Compound & Symmetry & Theory & ε_s \\
\hline
Rb2RaNb2O7 & I4/mmm & ML-r²SCAN & 60.9 \\